Rough figures, taken from calculations and perturbed at random

crystal & symmetry & case & functional & remark & result \\
\hline
alpha-quartz SiO2 & P3221 & nearest-neighbor pair of B on the Si site and As at a Si site & approximate HSE06 & - & neutral-state association energy 3.52 eV \\
monoclinic HfO2 & - & La-on-Hf substitution immediately neighbouring the Nb-on-Hf substitution & approximate HSE06 & the host may rearrange around La_Hf(+1) & binding energy (attraction positive) for La_Hf(+1) + Nb_Hf(+1) → La_Hf–Nb_Hf(+2) 0.47 eV \\